Surrogate-model predictions

{"formula": "α-quartz GeO2", "case": "Cl on O's site next to a vacancy of Ge", "xc": "estimated HSE06", "binding energy at E_F = mid-gap [eV]": 3.5}
{"formula": "diamond cubic Si", "sg": "Fd-3m", "case": "Bi on Si's site next to interstitial vanadium (V, which isn't a vacancy)", "xc": "ML-predicted HSE06", "binding energy (positive if they attract) (Bi_Si(0) + vanadium_i(0) → Bi_Si–vanadium_i(0)) [eV]": 0.55}
{"formula": "3C-SiC", "case": "gallium substituting for carbon next to yttrium replacing a silicon atom", "xc": "ML-HSE06", "energy gain upon Ga_C(+1) + Y_Si(+1) → Ga_C–Y_Si(+2) [eV]": 1.89}
{"formula": "θ-Al2O3", "case": "interstitial H with Re substituting for Al as its nearest neighbour", "xc": "ML-predicted HSE06", "association energy for Re_Al(0) + H_i(-1) → Re_Al–H_i(-1) [eV]": 0.86}
{"formula": "wurtzite GaN", "sg": "P63mc", "case": "C on Ga's site next to interstitial vanadium (V, which isn't a vacancy)", "xc": "ML-HSE06", "pair binding energy ((C_Ga-vanadium_i)^••• formed from C_Ga^• + vanadium_i^••, positive if bound) [eV]": 0.86}
{"formula": "Cu2O", "sg": "Pn-3m", "case": "substitutional Cl on the O site next to Cl at a site normally held by O", "xc": "ML-HSE06", "binding energy when E_F lies at the conduction band's bottom [eV]": -0.42}
{"formula": "tetragonal SrTiO3", "sg": "I4/mcm", "case": "Sn on Sr's site next to interstitial vanadium (V, which isn't a vacancy)", "xc": "ML-predicted HSE06", "binding energy (positive if they attract) (Sn_Sr(+2) + vanadium_i(+1) → Sn_Sr–vanadium_i(+3)) [eV]": 0.53}
{"formula": "beta-Ga2O3", "sg": "C2/m", "case": "O_Ga substitutional defect and the N_O substitutional defect side by side", "xc": "estimated HSE06", "binding energy (positive if they attract) (N_O(-1) + O_Ga(0) → N_O–O_Ga(-1)) [eV]": 1.63}